Surrogate-model predictions

| crystal | space group | case | theory | remark | result |
|---|---|---|---|---|---|
| c-In2O3 | - | one W atom in place of a host In atom and a single Re atom replacing In on neighbouring sites | ML-estimated HSE06 | shallow levels aren't counted | transition level below conduction band (+4/+3) 0.76 eV |
| hexagonal La2O3 | P-3m1 | Mg on La's site next to interstitial N | ML-predicted HSE06 | shallow levels aren't counted | charge transition level (-1/-2) below the conduction band minimum 2.45 eV |
| antiferrodistortive SrTiO3 | - | nearest-neighbour pair of Fe at a site normally held by Ti and a single Zr atom replacing Sr | ML-estimated HSE06 | shallow levels aren't counted | charge transition level (+2/+1) below the conduction band minimum 2.53 eV |
| germanium | - | nearest-neighbor pair of a Li_i interstitial and a Cr atom at an interstitial site | ML-estimated HSE06 | shallow levels aren't counted | E_C − ε(+2/+1) 0.42 eV |
| alpha-SnO | P4/nmm | complex of Al substituting for Sn and one Lu atom in place of a host Sn atom at nearest-neighbour separation | ML-estimated HSE06 | shallow levels aren't counted | charge transition level (0/-2) below the conduction band minimum 0.08 eV |
| bixbyite Y2O3 | - | single In atom replacing Y directly beside As on the O sublattice | ML-predicted HSE06 | shallow levels aren't counted | -1/-2 level below the conduction band minimum 0.1 eV |
| MgO | Fm-3m | Al_Mg-Ge_Mg pair | surrogate HSE06 | shallow levels aren't counted | charge transition level (+1/-1) below the conduction band minimum 0.96 eV |
| HfZrO4 | Pc | La_Zr-Re_Hf pair, an ordered alloy | surrogate HSE06 | shallow levels aren't counted | depth of the -3/-4 level below the CBM 0.38 eV |
| wurtzite GaN | P63mc | nearest-neighbour configuration of an interstitial C atom and the Ge_Ga substitutional defect | ML-HSE06 | shallow levels aren't counted | +3/+2 transition level relative to the CBM (downward) 2.62 eV |
| rhombohedral perovskite LaAlO3 | - | nearest-neighbor pair of substitutional lutetium on the lanthanum sublattice and indium in place of one lanthanum atom | ML-predicted HSE06 | shallow levels aren't counted | depth of the +1/0 level below the CBM 5.14 eV |
| crystalline InGaZnO4, with Ga and Zn ordered in rows | - | Re at a site normally held by Zn next to substitutional Mg on the Ga site | ML-predicted HSE06 | shallow levels aren't counted | +2/+1 thermodynamic level below the CBM 1 eV |
| monoclinic HfO2 | - | Ca on the Hf site paired with a P atom occupying a Hf site | estimated HSE06 | shallow levels aren't counted | charge transition level (-3/-5) below the conduction band minimum 0.17 eV |
| wurtzite AlN | - | Sn in place of one Al atom beside Si in place of one Al atom | ML-HSE06 | shallow levels aren't counted | E_C − ε(+2/0) 1.73 eV |
| alpha-quartz SiO2 | P3221 | nearest-neighbour pair of the K_i defect and Ca at a site normally held by Si | ML-estimated HSE06 | shallow levels aren't counted | distance of the +1/0 level below the conduction band 5.85 eV |
| BN | F-43m | Si at a site normally held by B in the first coordination shell of a single F atom replacing N | estimated HSE06 | shallow levels aren't counted | depth of the +3/+2 level below the CBM 3.67 eV |
| zinc-blende GaP | - | Br_P-C_P pair | ML-predicted HSE06 | shallow levels aren't counted | transition level below conduction band (0/-1) 0.33 eV |
| monoclinic ZrO2 | - | Nb on the Zr site next to substitutional Nb on the Zr sublattice | ML-HSE06 | shallow levels aren't counted | +1/0 thermodynamic level below the CBM 1.43 eV |
| beta-Si3N4 | P63/m | vacancy of N next to interstitial Mn | ML-estimated HSE06 | shallow levels aren't counted | energy of the -1/-2 transition below the conduction band bottom 0.96 eV |
| Si2N2O | Cmc21 | P on N's site next to interstitial Cl | ML-predicted HSE06 | shallow levels aren't counted | energy of the 0/-1 transition below the conduction band bottom 3.81 eV |
| 4H-SiC | - | complex of fluorine substituting for carbon and fluorine at a carbon site | ML-estimated HSE06 | shallow levels aren't counted | CBM-referenced depth of ε(+4/+2) 2.44 eV |
| cubic ZnS | - | Sc_Zn-Ti_Zn pair | estimated HSE06 | shallow levels aren't counted | E_C − ε(+3/+2) 2.46 eV |
| HfSiO4 | I41/amd | K on Si's site next to Sn on Si's site | surrogate HSE06 | shallow levels aren't counted | ε(-2/-3) measured down from the conduction band edge 4.25 eV |
| fluorite CaF2 | - | nearest-neighbor pair of an extra, interstitial N atom and Si on the Ca site | surrogate HSE06 | shallow levels aren't counted | transition level below conduction band (+1/-1) 2.47 eV |
| θ-Al2O3 | C2/m | complex of Cd in place of one Al atom and Si on the Al site | estimated HSE06 | shallow levels aren't counted | E_C − ε(+1/0) 6.05 eV |